Machine-learning estimates, not calculations

compound & symmetry & case & functional & reaction energy gain for Al_C(0) + K_C(+2) → Al_C–K_C(+2) [eV] \\
\hline
C & Fd-3m & Al_C-K_C complex & ML-HSE06 & 4.67 \\